Surrogate-model predictions

I4/mmm TiGa$_3$(001)/Fm-3m YSb(100) interface by ML-predicted r2SCAN+rVV10 => ideal work of separation (W$_{sep}$) 1.55 J/m2